A fitted model's guesses for possibly hypothetical materials (not first-principles results)

monoclinic RhTh3Te2 [C2/m, #12] by ML-r2SCAN => estimated VBM–CBM gap 0.00 eV